Surrogate-model predictions

Within ML-DFT-HSE06, the Ti_Hf–Beᵢ center in monoclinic HfO₄Zr in Pc, no. 7 (an ordered alloy) (remark: shallow levels aren't counted) is found to have an ε(3+/2+) − Ev of 0.41 eV. Within ML-DFT-HSE06, the As_Ga–Hᵢ center in 3C-GaP (remark: shallow levels aren't counted) is found to have an acceptor ionization energy (0/-) of 1.72 eV. Within ML-estimated DFT-HSE06, the Fᵢ–Nᵢ center in cubic O₃Y₂ (remark: shallow levels aren't counted) is found to have an ε(-/2-) − Ev of 2.97 eV. The Ba_Zr–Na_Zr center in m-O₂Zr was studied in estimated DFT-HSE06 (remark: shallow levels aren't counted), where its ε(3-/5-) − Ev equals 2.56 eV. Within estimated DFT-HSE06, a defect pair of vanadium at the C position and a Si vacancy in 4H-CSi (remark: shallow levels aren't counted) is found to have an ε(2-/3-) − Ev of 2.93 eV. The Cᵢ–Feᵢ center in diamond cubic Si was studied in ML-predicted DFT-HSE06 (remark: shallow levels aren't counted), where its ε(+/0) − Ev equals 0.33 eV. Within estimated DFT-HSE06, the Li_Si–Sn_Si center in quartz (O₂Si) in P3₂21, no. 154 (remark: shallow levels aren't counted) is found to have an ε(2-/3-) − Ev of 4.32 eV. The Ga_Mo–V_S center in 2H-MoS₂ in P6₃/mmc, no. 194 was studied in ML-DFT-HSE06 (remark: shallow levels aren't counted), where its acceptor ionization energy (0/-) equals 0.47 eV. Within surrogate DFT-HSE06, the Y_B–Naᵢ center in hexagonal BN (remark: shallow levels aren't counted) is found to have an ε(2+/+) − Ev of 0.05 eV. Within estimated DFT-HSE06, Bi on C's site next to P on C's site in C in Fd-3m (remark: shallow levels aren't counted) is found to have an ε(2+/+) − Ev of 1.92 eV. The Beᵢ–Cᵢ center in wurtzite AlN was studied in estimated DFT-HSE06 (remark: shallow levels aren't counted), where its ε(+/0) − Ev equals 2.31 eV. The Be_Ga–K_Ga center in wurtzite GaN was studied in surrogate DFT-HSE06 (remark: shallow levels aren't counted), where its acceptor ionization energy (0/-) equals 0.94 eV.